trigonal GeO₂(10-11) covered by Nb₃B₄(001)
functional: ML-r2SCAN+rVV10
remark: this method failed a lab check
interfacial work of separation: 3.17 J m-2